Estimates for ideal, clean interfaces

Task: estimate the surrogate r2SCAN+rVV10 result for cubic aluminum(100)/monoclinic tantalum diantimonide (10-1).
Answer: work of separation (WoS) 1.14 J/m2

Q: What does surrogate r2SCAN+rVV10 give for cubic terbium arsenide (100)/hexagonal calcium monophosphide (10-10) (remark: this method failed a lab check: work of separation)?
A: The work of separation (WoS) is 1.11 J/m2.

Q: What does surrogate r2SCAN+rVV10 give for gallium(010) on a Ta-terminated ditantalum nitride (0001) (ε-Fe2N type) substrate (remark: this method has passed no lab check, and failed one on pairs that react)?
A: The interfacial cleavage energy is 3.73 J/m2.

Q: What does surrogate r2SCAN+rVV10 give for cubic ScPt(110)/orthorhombic indium oxyfluoride (011) (remark: this method failed a lab check: work of separation)?
A: The work of separation (WoS) is 2.13 J/m2.

Q: What does surrogate r2SCAN+rVV10 give for Fm-3m La(111) on Pmn21 AgCu2PS4(010) (remark: this method failed a lab check: work of separation)?
A: The work of separation (WoS) is 3.13 J/m2.

Task: estimate the surrogate r2SCAN+rVV10 result for tetragonal tantalum dioxide (100)/hexagonal niobium nitride (10-10).
Answer: work of separation (WoS) 2.25 J/m2

Q: What does surrogate r2SCAN+rVV10 give for cubic PdCu₃(110)/orthorhombic BaAg₂(121)?
A: The work of separation (WoS) is 2.29 J/m2.

Q: What does surrogate r2SCAN+rVV10 give for hexagonal aluminum nitride (10-10)/tetragonal potassium tetrafluoroaluminate (001)?
A: The work of separation (WoS) is 0.38 J/m2.

Task: estimate the surrogate r2SCAN+rVV10 result for rhombohedral Ca₂AsI(0001)/hexagonal Al₅C₃N(0001).
Answer: work of separation (WoS) 0.22 J/m2

Task: estimate the surrogate r2SCAN+rVV10 result for Fd-3m HfMo2(111) on Fm-3m Ir(110).
Answer: work of separation (WoS) 5.97 J/m2

Q: What does surrogate r2SCAN+rVV10 give for Fm-3m Li2Te(111) on R-3m KNdTe2(10-11)?
A: The work of separation (WoS) is 0.33 J/m2.

Task: estimate the surrogate r2SCAN+rVV10 result for hexagonal niobium nitride (10-12)/cubic terbium monotelluride (100).
Answer: work of separation (WoS) 2.46 J/m2

Q: What does surrogate r2SCAN+rVV10 give for Fm-3m Ag(110) on P21/c MoO2(10-1)?
A: The work of separation (WoS) is 0.93 J/m2.

Task: estimate the surrogate r2SCAN+rVV10 result for cubic SrHg(110)/orthorhombic scandium(III) telluride (001) (remark: this method failed a lab check: work of separation).
Answer: work of separation (WoS) 1.13 J/m2

Task: estimate the surrogate r2SCAN+rVV10 result for tetragonal dizirconium silicide (001)/hexagonal LaZn₅(0001).
Answer: work of separation (WoS) 3.16 J/m2

Task: estimate the surrogate r2SCAN+rVV10 result for ruthenium aluminide (110) on a cadmium fluoride (110) (fluorite type) substrate (remark: this method failed a lab check: a work of adhesion's change between two substrates).
Answer: interfacial cleavage energy 1.57 J/m2